{"formula": "ζ-Fe2N-type W₂C(101)–Nb(110) interface", "xc": "ML-r2SCAN+rVV10", "remark": "this method failed a lab check", "work of separation W_sep [J/m^2]": 4.81}